# Machine-learning estimates for known or invented materials (not calculations)

Formula & Symmetry & Theory & Result \\
\hline
rhombohedral Mn₂FeRuO₆ & R3 & ML-r2SCAN+U shifted to the HSE06 gap & ideal solar cell efficiency η (thickness L = 0.5 μm, direct absorption) 26 % \\
triclinic La₄Ru₂Ir & P1 & ML-DFT (r2SCAN) & ρ 8.5 g/cm3 \\
monoclinic Pt₂BeCo & P2₁/m & ML-DFT (r2SCAN) & mean interband ε″ (800–2500 nm) 38 \\
orthorhombic KTlAg₂Br₄ & I222 & ML-r2SCAN+rVV10 shifted to the HSE06 gap & optical absorption edge at 10 μm⁻¹ (direct transitions only) 3.9 eV \\
monoclinic BaAg₂SnSe₂S₂ & C2 & ML-r2SCAN+rVV10 & phonon contribution to the Helmholtz free energy (T = 298 K) -51 meV/atom \\
monoclinic SrLiAuGeSe₄ & C2 & ML-r2SCAN+rVV10 & phonon contribution to the Helmholtz free energy (T = 100 K) 20 meV/atom \\
tetragonal BaLa₂Ga₂O₇ & P4₂/mnm & ML-DFT (r2SCAN) & phonon contribution to the Helmholtz free energy (T = 50 K) 54 meV/atom \\
tetragonal BaTaNbS₃O₃ & P4mm & ML-DFT (r2SCAN) & m_dh* 2.1 m0 \\